{"compound": "InAs1−xPx (x = 0.25)/AlxGa1−xSb (x = 0.4375) interface grown on In0.0625Al0.9375Sb(001)", "method": "ML-HSE06+SOC", "remark": "this method failed a lab check", "valence band offset of InAs0.75P0.25 with respect to Al0.4375Ga0.5625Sb [eV]": -0.37}